Estimated by a model fitted to DFT

According to ML-predicted r2SCAN+rVV10, antifluorite Li₂O(111) on top of PbFCl-type NdSF(001) has a separation work of 0.4 J m-2. At the ML-predicted r2SCAN+rVV10 level, WC-type ZrTe(112̄0) on top of hexagonal Sr(0001) shows a separation work of 1.24 J m-2. At the ML-predicted r2SCAN+rVV10 level, Ag(111) on top of VC(110) (rock salt type) (remark: this method has passed no lab check, and failed one on pairs that react) shows an ideal work of separation (W_sep) of 2.49 J m-2. At the ML-predicted r2SCAN+rVV10 level, trigonal La₂O₂S(011̄1) on top of γ-Li₃PO₄(100) shows a separation work of 0.59 J m-2. At the ML-predicted r2SCAN+rVV10 level, cubic TbHg(100) on top of tetragonal PaAs₂(001) shows a separation work of 2.44 J m-2. At the ML-predicted r2SCAN+rVV10 level, tetragonal ZrH₂(101) on top of rhombohedral Zr₃O(101̄1) shows a separation work of 2.41 J m-2. At the ML-predicted r2SCAN+rVV10 level, P63/mmc Ti2AlC(0001) on R-3m CuInO2(01-12) (remark: this method failed a lab check: work of separation) shows a separation work of 3.87 J m-2. According to ML-predicted r2SCAN+rVV10, monoclinic Pt₅Se₄(001) on top of cubic ThN(100) has a separation work of 2.33 J m-2. According to ML-predicted r2SCAN+rVV10, P21/m NbSe3(10-1) on P42/nmc ZrO2(100) (remark: this method failed a lab check: work of separation) has a separation work of 0.4 J m-2. At the ML-predicted r2SCAN+rVV10 level, Pm-3m LaMg(111) on I4/mcm Zr2Si(001) shows a separation work of 2.43 J m-2. At the ML-predicted r2SCAN+rVV10 level, cubic ZnS(110) on top of phase III KNO₃(112̄0) shows a separation work of 0.34 J m-2. According to ML-predicted r2SCAN+rVV10, rock-salt NdS(100) on top of rock-salt ErAs(100) has a separation work of 1.75 J m-2.